compound	symmetry	case	method	remark	result
Re(0001) on S-ended Ti2SC(0001) (211 MAX structure)	-	-	ML-r2SCAN+rVV10	this method failed a lab check	reversible work per unit area to separate the interface into two free surfaces 2.68 J/m²
Zr0.55Bi0.37Sn0.08O1.41N0.27 glass	-	-	ML-r2SCAN+rVV10	a learned potential made the glass	mass density 6.74 g/cc
Nd4MnOSe6	P63mc, no. 186	-	ML-r²SCAN	without LO-TO splitting	highest-frequency Γ mode without LO–TO splitting 370 cm⁻¹
Be3CuTe4	P-43m, no. 215	-	ML-HSE06	-	estimated energy gap 0.00 eV
hexagonal Nb2AlC(0001)/tetragonal CuGaS2(101)	-	-	ML-r2SCAN+rVV10	this method failed a lab check	work per unit area to separate the interface into two free surfaces 2.91 J/m²
tetragonal ZrH2(101)/hexagonal AlN(10-10) stack	-	-	ML-r2SCAN+rVV10 with HSE06 band edges	this method failed a lab check	barrier height ΦBn 2.45 eV
cubic LaTe(100)/cubic MgAl2O4(110)	-	-	ML-r2SCAN+rVV10	this method failed a lab check	work per unit area to separate the interface into two free surfaces 1.01 J/m²
two-layer CdI2O6	-	-	ML-r2SCAN+rVV10	this method failed a lab check	energy per unit area required to separate the layers 0.789 J/m²
β-Al0.5In0.25Ga1.25O3/β-AlInxGa1−xO3 (x = 0.5) heterojunction, coherently strained to (001)-oriented β-Al0.5Ga1.5O3	-	-	an ML model of a dielectric-dependent hybrid + spin-orbit coupling	this method failed a lab check	conduction band offset ΔEc (positive if lower in β-Al0.5In0.25Ga1.25O3) -0.09 eV
Rb2Cd2CuPbF10	P212121, no. 19	-	ML-r2SCAN+rVV10	-	εs 10.9
cubic ScRh3(100)/cubic SrO(100)	-	-	ML-r2SCAN+rVV10	this method failed a lab check	work per unit area to separate the interface into two free surfaces 1.26 J/m²
Bi2SeTe2	Pnma, no. 62	(100) surface plane	ML-r²SCAN	-	valence band maximum below the vacuum level 5.20 eV